# Values estimated by a neural network for possibly hypothetical materials (not simulated directly)

ML-r²SCAN predicts that Al₂MgGd₂GeO₉ (space group Pm) has a hole mass of 3.3 m_e. ML-r²SCAN gives potassium plumbate (space group Pnma) a hole mass of 7.6 m_e. ML-r²SCAN gives HfSrBaGeO₆ (space group F4̄3m) a hole mass of 1.81 m_e. ML-r²SCAN predicts that InPdNb (space group F4̄3m) has a hole mass of 0.74 m_e. ML-r²SCAN+rVV10 gives C₁₀H₇F₃N₂O₂S (space group P1̄) a hole mass of 9.6 m_e. ML-r²SCAN+rVV10 gives Bi₂SrBa₂ (space group P3̄m1) a hole mass of 0.33 m_e. ML-r²SCAN gives LiIn2OsO6 (space group P21/c) a hole mass of 3.4 m_e. ML-r²SCAN+U gives VNb₃Mn₂O₁₂ (space group Pc) a hole mass of 8.6 m_e. ML-r²SCAN predicts that K2NiF4-type MgK₂F₄ has a hole mass of 7.4 m_e. ML-r²SCAN predicts that YGd₇Ba₄K₈O₂₀ (space group P1̄) has a hole mass of 4.3 m_e. ML-r²SCAN gives GaRbAs₂O₇ (space group P6₃/mmc) a hole mass of 3.21 m_e. ML-r²SCAN predicts that Mg₂Se₂AlBi (space group I4̄2d) has a hole mass of 0.80 m_e. ML-r²SCAN gives La4GaSnBiO11 (space group C2/c) a hole mass of 1.60 m_e. ML-r²SCAN gives RbKIn2Se2 (space group Cm) a hole mass of 0.66 m_e. ML-r²SCAN+U gives SnV3O9 (space group Cc) a hole mass of 6.1 m_e. ML-r²SCAN+rVV10 predicts that MgK₂SiTe₄ (space group I4̄2m) has a hole mass of 0.85 m_e.